Approximate values from a learned model for possibly hypothetical materials.

With ML-HSE06, we obtain for a substitutional Zr impurity at the La site in La2O3 [P-3m1, No. 164] (remark: further charges may be stable) a trap level Et − Ev (0/+) of 4.77 eV.
Calculations on InTaO4 [C2/m, No. 12] (at a temperature of 300 K) with ML-r2SCAN yield an isotope-pure lattice thermal conductivity (LTC) of 6.9 W/mK.
With ML-HSE06, we obtain for KPHTe3 [C2/m, No. 12] an estimated energy band gap of 0.97 eV.
Calculations on VCoSi on an AlGaAs2 (110) substrate with ML-r2SCAN yield an interface energy of 1.83 J/m2.